{"formula": "ErPr3O6", "sg": "R-3", "case": "point defect As_O, in the growth that favours it most", "xc": "ML-r2SCAN with HSE06 band edges", "remark": "further charges may be stable", "formation energy for E_F in the middle of the band gap [eV]": 3.02}
{"formula": "GeO2", "sg": "P4_2/mnm", "case": "point defect Al_Ge, in the growth that favours it most", "xc": "ML-r2SCAN with HSE06 band edges", "remark": "further charges may be stable", "formation energy for E_F in the middle of the band gap [eV]": 0.31}